Estimated by a model fitted to DFT

Q: What does surrogate r2SCAN+rVV10 give for a P6/mmm YSi2(11-20)/I41/amd Mg2NF(001) junction (remark: this method failed a lab check: work of separation)?
A: The interfacial work of separation is 0.86 J m-2.

Q: What does surrogate r2SCAN+rVV10 give for Fm-3m CoSi2(111) on P63/mmc Dy(0001)?
A: The interfacial work of separation is 3.93 J m-2.